# Neural-network predictions for materials that may not exist (not simulated directly)

| Crystal | Symmetry | Case | Functional | Remark | Result |
|---|---|---|---|---|---|
| YbLuTi₂Mn₂Si₄Rh₂ | P2₁/m | (100) surface | ML-r2SCAN+rVV10 | - | work function 3.50 eV |
| monolayer α-In2Se3 (tetrahedral In down) on Cu(100) | - | - | ML-r2SCAN+rVV10 | - | ideal work of separation (unrelaxed) 0.85 J m⁻² |
| Al₂CdC₂ | P3̄m1 | Al antisite on the Cd site (Al_Cd), growth conditions most conducive to defect formation | ML-r2SCAN with HSE06 band edges | further charges may be stable | formation energy with the Fermi level at midgap 1.42 eV |
| amorphous Hf0.6Ga0.4O1.8 on InP | - | - | ML-r2SCAN with hybrid band edges | a learned potential made the glass; this method failed a lab check | conduction band discontinuity (Hf₀.₆Ga₀.₄O₁.₈ relative to InP) 2.10 eV |